According to ML-HSE06, on the structure from r2SCAN+U, BaFe4PbO8 (Ima2) has an electronic permittivity in HSE06 of 4.5.
According to an ML model of the study of adsorption in HSE06 (starting from r2SCAN's structures), the (001) surface of Ca6Ag5 (Immm) has an adsorption energy of H by HSE06 of -0.6 eV.
According to ML-r2SCAN meta-GGA, B$_{0.44}$Ca$_{0.38}$Al$_{0.18}$O$_x$ glass (remark: a learned potential made the glass) has a static dielectric constant of 8.
According to ML-r2SCAN+rVV10, a RuSe$_2$(100) (Pa$\bar{3}$)/GeSe(100) (Pnma) junction (remark: this method failed a lab check) has a work of separation of 0.7 J/m².
At the ML-r2SCAN+rVV10 level, Te$_{0.69}$Ge$_{0.27}$As$_{0.04}$ glass (remark: a learned potential made the glass) shows a Young's modulus of 21 GPa.
According to ML-r2SCAN+rVV10, AgMg(110)/LiF(001) (remark: this method failed a lab check) has a work of separation of 0.3 J/m².
According to ML-r2SCAN+U+rVV10 on a learned potential's paths, sodium vacancy diffusion in Cs$_2$Rb$_6$NaLi$_3$Co$_4$Br$_{24}$ (P1, #1) (ion charge: 1, path: the easiest) has a migration barrier of 0.8 eV.
At the ML-r2SCAN+rVV10 level, a WB(112) (I4$_1$/amd)/Zr$_2$N$_2$S(0001) (P6$_3$/mmc) junction (remark: this method failed a lab check) shows a work of separation of 2.0 J/m².